# ML estimates

With ML-r2SCAN, we obtain for the Hf3La–ZrO2 interface (remark: a learned potential made the glass) an unrelaxed work of adhesion of 3.66 J/m2.
With ML-r2SCAN, we obtain for the Ta3In–ZrO2 interface, with 7 O/nm² at the interface (remark: a learned potential made the glass) an unrelaxed work of adhesion of 2.57 J/m2.